In place of calculations or measurements, all entries below give a machine-learned model's estimate of what the named method would yield. Some random noise has been added.

With exchange and correlation described by ML-predicted HSE06, the binding energy (positive if they attract) (between neutral defects) for the complex formed by interstitial Ta and interstitial Au in diamond-cubic germanium is 1.7 eV.
For a Bi atom occupying a Si lattice site adjacent to the Ag interstitial in zinc-blende SiGe (ordered alloy), the pairing energy for neutral pair from neutral constituents (isolated defects minus complex) at the ML-predicted HSE06 level of theory is 0.0 eV.
According to ML-predicted HSE06, the total binding energy (neutral cluster relative to all its separate neutral parts, positive if bound) for the vacancy-centred S2V cluster in diamond-cubic Ge equals 4.0 eV.
We report the ML-predicted HSE06 association energy (isolated defects minus complex) for neutral defects for In on Ge's site next to interstitial C in diamond-cubic Ge (Fd-3m) as 1.0 eV.
The entry for a single Be4V defect in diamond-cubic Ge (Fd-3m) with Ta at an interstitial site attached records the ML-predicted HSE06 sequential binding energy (energy with which the preformed neutral cluster holds one further neutral interstitial) as 2.7 eV.
The ML-predicted HSE06 result for the binding energy of the complex for neutral pair from neutral constituents (isolated defects minus complex) of W on Ge's site next to interstitial Li in diamond-cubic Ge (Fd-3m) is 0.9 eV.
For C on Ge's site next to Cu on Si's site in zinc-blende SiGe (F-43m, an ordered alloy), the binding energy (positive if they attract) (between neutral defects) expected from ML-predicted HSE06 is 0.7 eV.
In the case of interstitial Zn attached to a cluster of two B substituted next to a vacancy in Ge (remark: all defects neutral), the stepwise interstitial binding energy from ML-predicted HSE06 is 4.4 eV.
ML-predicted HSE06 pair binding energy (neutral defects, positive means attraction) for an interstitial Nb atom paired with a substitutional Re atom in Si: 1.7 eV.
Turning to the complex formed when an interstitial Ag atom joins a vacancy decorated with three Be on adjacent substitutional sites in diamond-cubic Ge (Fd-3m) (remark: all defects neutral), the ML-predicted HSE06 stepwise interstitial binding energy amounts to 3.21 eV.
